ML-r2SCAN meta-GGA predicts that ScAgAl6 in P4/mmm, tetragonal has a total density of states (TDOS) at E_F of 0.300 per eV per atom.